Estimates for ideal, clean interfaces

monoclinic NbSb₂(001)/B2 ErMg(111) junction by ML-predicted r2SCAN+rVV10 => work of separation per unit area 2.99 J/m^2